Surrogate-model predictions

| compound | system | functional | remark | result |
|---|---|---|---|---|
| monoclinic HfO₂ | Ni–Si defect pair (Niᵢ–Si_Hf) | surrogate DFT-HSE06 | shallow levels aren't counted | transition level above valence band (+1/0) 3.21 eV |
| zinc blende CSi | Na–Bi defect pair (Na_Si–Bi_Si) | ML-estimated DFT-HSE06 | - | binding energy (positive if they attract) (Bi_Si(+1) + Na_Si(-1) → Bi_Si–Na_Si(0)) 0.59 eV |